A fitted model's guesses for real and hypothetical materials (not simulated directly).

At the ML-r²SCAN level, PdGa$_{2}$BaO$_{5}$ (space group P4/mbm, no. 127) (300 K) shows a v$_{median}$ of heat-carrying phonons of 2.39 km/s.
According to ML-r2SCAN+U, MnOZn (space group C2/m) (at 300 K) has a v$_{median}$ of heat-carrying phonons of 2.76 km/s.
At the ML-r2SCAN+U level, CuCs$_{2}$F$_{4}$ (space group I4/mmm, no. 139) (300 K) shows a v$_{median}$ of heat-carrying phonons of 1.69 km/s.
At the ML-r²SCAN level, YbKS$_{2}$ (space group R$\bar{3}$m, no. 166) (300 K) shows a v$_{median}$ of heat-carrying phonons of 2.05 km/s.
At the ML-r2SCAN+rVV10 level, TaAg$_{3}$Se$_{4}$ (space group P$\bar{4}$3m, no. 215) (300 K) shows a v$_{median}$ of heat-carrying phonons of 1.32 km/s.
According to ML-r²SCAN, Y$_{2}$Se$_{3}$O$_{12}$ (space group Pbcn, no. 60) (300 K) has a v$_{median}$ of heat-carrying phonons of 1.85 km/s.
At the ML-r²SCAN level, BiBeLi$_{8}$PO$_{12}$ (space group P3$_{1}$, no. 144) (300 K) shows a v$_{median}$ of heat-carrying phonons of 3.24 km/s.
At the ML-r2SCAN+U level, V$_{2}$CuAgO$_{4}$ (space group P$\bar{6}$m2, no. 187) (300 K) shows a v$_{median}$ of heat-carrying phonons of 3.99 km/s.
According to ML-r²SCAN, Pa$_{4}$SrO$_{11}$ (space group P6$_{3}$22, no. 182) (300 K) has a v$_{median}$ of heat-carrying phonons of 2.46 km/s.
At the ML-r2SCAN+rVV10 level, ZnMgTe$_{2}$ (space group P3m1, no. 156) (300 K) shows a v$_{median}$ of heat-carrying phonons of 1.78 km/s.
At the ML-r2SCAN+rVV10 level, MgCl2 (space group P-3m1) (at 300 K) shows a v$_{median}$ of heat-carrying phonons of 3.12 km/s.
At the ML-r2SCAN+U level, Ti2NiO5 (space group Fddd) (at 300 K) shows a v$_{median}$ of heat-carrying phonons of 3.86 km/s.
According to ML-r²SCAN, Pr$_{2}$BaTe$_{2}$F$_{4}$ (space group I4/mmm, no. 139) (300 K) has a v$_{median}$ of heat-carrying phonons of 2.05 km/s.
According to ML-r2SCAN+U, SnV2O6 (space group Pmm2) (at 300 K) has a v$_{median}$ of heat-carrying phonons of 3.43 km/s.
At the ML-r²SCAN level, SrZn3Ga2Ag4Te4S6 (space group P212121) (at 300 K) shows a v$_{median}$ of heat-carrying phonons of 1.47 km/s.
According to ML-r2SCAN+rVV10, MnZr$_{3}$Te$_{3}$P$_{2}$S$_{7}$ (space group I$\bar{4}$2m, no. 121) (300 K) has a v$_{median}$ of heat-carrying phonons of 2.06 km/s.
According to ML-r²SCAN, Mg$_{2}$Ba$_{2}$P$_{2}$O (space group P$\bar{6}$2m, no. 189) (300 K) has a v$_{median}$ of heat-carrying phonons of 2.62 km/s.
At the ML-r²SCAN level, hexagonal LaPO$_{4}$ (300 K) shows a v$_{median}$ of heat-carrying phonons of 2.92 km/s.
At the ML-r2SCAN+rVV10 level, FeBi2Se4 (space group C2/m) (at 300 K) shows a v$_{median}$ of heat-carrying phonons of 1.42 km/s.
According to ML-r2SCAN+rVV10, SnCaSb$_{2}$ (space group I$\bar{4}$2d, no. 122) (300 K) has a v$_{median}$ of heat-carrying phonons of 1.41 km/s.
At the ML-r²SCAN level, RhSeO$_{4}$F (space group P$\bar{1}$, no. 2) (300 K) shows a v$_{median}$ of heat-carrying phonons of 2.92 km/s.
According to ML-r²SCAN, BaAg$_{2}$O$_{2}$ (space group C2/c, no. 15) (300 K) has a v$_{median}$ of heat-carrying phonons of 1.51 km/s.
According to ML-r2SCAN+rVV10, Al$_{2}$BaSe$_{4}$ (space group P4/nbm, no. 125) (300 K) has a v$_{median}$ of heat-carrying phonons of 1.95 km/s.
According to ML-r²SCAN, RuFeHfGe (space group F$\bar{4}$3m, no. 216) (300 K) has a v$_{median}$ of heat-carrying phonons of 2.58 km/s.